A fitted model's guesses for materials that may not exist (not calculations):

Calculations on SrAlAsP8 (space group P-1) with ML-r2SCAN meta-GGA yield a direction-averaged phonon thermal conductivity of the isotopically pure crystal at 300 K from the Boltzmann transport equation with r2SCAN of 2.66 W/m-K.
With ML-r²SCAN with HSE06 band edges, we obtain for ZrGe₂ in contact with InAlAs₂(110) (remark: this method failed a lab check) a barrier height Φ_Bn of 0.48 eV.
With ML-r²SCAN+rVV10, we obtain for monoclinic Sb₃Cl₈OF₅ (space group P2/c, No. 13) a CBM effective mass of 0.85 mₑ.
Calculations on CaSO₄(100) (Cmcm) covered by ZnF₂(110) (P4₂/mnm) with ML-r²SCAN+rVV10 with HSE06 band edges yield a valence-band edge of ZnF₂ above that of CaSO₄ of -0.73 eV.
With ML-r2SCAN meta-GGA, we obtain for the monoclinic Ti₂P₈O₁₅(001) surface (space group C2/c, No. 15) a surface formation energy of 0.10 J/m^2.
With ML-r2SCAN meta-GGA, we obtain for AgCuZnSiTeS3 (space group P1) (remark: without LO-TO splitting) a highest Γ-point phonon frequency of 483 cm⁻¹.
With ML-r²SCAN with hybrid band edges, we obtain for an amorphous Tb₀.₉Ta₀.₁O₁.₃₇N₀.₁₅/GaN gate stack (remark: a learned potential made the glass; this method failed a lab check; 4f levels left out) a conduction-band edge of Tb₀.₉Ta₀.₁O₁.₃₇N₀.₁₅ above that of GaN of 1.40 eV.
Calculations on Al₀.₅₆₂₅Ga₀.₄₃₇₅As₀.₆₈₇₅P₀.₃₁₂₅/InₓAl₁₋ₓP (x = 0.75) grown on GaAs(110) with ML-HSE06+SOC (remark: this method failed a lab check) yield a valence-band edge of Al₀.₅₆₂₅Ga₀.₄₃₇₅As₀.₆₈₇₅P₀.₃₁₂₅ above that of In₀.₇₅Al₀.₂₅P of 0.06 eV.
Calculations on monoclinic Fe₄TeO₇ (space group P2/c, No. 13) with ML-r²SCAN+U yield a static ε_r of 14.4.
With ML-r²SCAN with HSE06 band edges, we obtain for Ca₅Ge₃ in contact with Si(111) (remark: this method failed a lab check) a barrier height Φ_Bn of 0.61 eV.
Calculations on Se_Zn in tetragonal ZnCdSe₂ (space group I-42d, No. 122) with ML-r²SCAN+rVV10 with HSE06 band edges (remark: further charges may be stable) yield an E(+/0) - E_VBM of 0.54 eV.
With ML-r2SCAN meta-GGA, we obtain for Ti-doped Pt at 900 K a Gibbs free energy of grain boundary segregation of 0.04 eV.
With ML-r2SCAN meta-GGA, we obtain for the kieserite-type ZnSeO₄·H₂O(010) surface a surface formation energy of 0.42 J/m^2.
Calculations on the tetragonal TiHfO₄(100) surface (space group P-42₁m, No. 113) (from the bulk band edges) with ML-HSE06 hybrid DFT yield an IP of 8.64 eV.
Calculations on SiO₂(01-11) (P3₂21) with a PrScO₃(100) (Pnma) overlayer, lattice match 3 with ML-r²SCAN+rVV10 (remark: this method failed a lab check) yield a work of separation W_sep of 2.31 J/m^2.
Calculations on triclinic Ti₂GaInCd₂N₆ (space group P1, No. 1) (carriers: electrons) with ML-HSE06 with spin-orbit coupling where it matters, over all directions yield a CBM effective mass of 0.44 mₑ.